Surrogate-model predictions

Calculations on In-vacancy-assisted migration of In-site Ga in bixbyite In2O3 (charge state -3) with ML-DFT (r2SCAN) yield a migration barrier of 2.13 eV. With ML-DFT (r2SCAN), we obtain for Sb diffusing interstitially in zincblende CdTe (charge state +3) a migration barrier of 1.13 eV. Calculations on Si-vacancy-assisted migration of Si-site Mn in diamond-cubic Si (charge state 0) with ML-DFT (r2SCAN) yield a migration barrier of 1.3 eV. With ML-DFT (r2SCAN), we obtain for Fe migration by the interstitial mechanism in SiC (P63mc) (4H, charge +1) a migration barrier of 2.27 eV. Calculations on B diffusing interstitially in tetragonal ZrO2 (charge state +1) with surrogate hybrid DFT (HSE06) yield a migration barrier of 1.37 eV. With surrogate DFT (r2SCAN), we obtain for Cr migration by the interstitial mechanism in CaF2 (Fm-3m) (fluorite-type, charge +2) a migration barrier of 1.85 eV. Calculations on Sc-vacancy-assisted migration of Sc-site Sr in bixbyite Sc2O3 (charge state -4) with ML-hybrid DFT (HSE06) yield a migration barrier of 2.69 eV. Calculations on Ga-vacancy-assisted migration of Ga-site Mo in zincblende GaSb (charge state +1) with ML-estimated DFT (r2SCAN) yield a migration barrier of 1.69 eV. Calculations on Zn-vacancy-assisted migration of Zn-site Nb in zincblende ZnSe (charge state -2) with ML-estimated DFT (r2SCAN) yield a migration barrier of 1.61 eV. With ML-predicted DFT (r2SCAN), we obtain for Cr diffusing interstitially in polar orthorhombic HfO2 (charge state +1) a migration barrier of 2.68 eV. Calculations on Nb diffusing interstitially in garnet Y3Al5O12 (charge state +2) with surrogate hybrid DFT (HSE06) yield a migration barrier of 1.41 eV.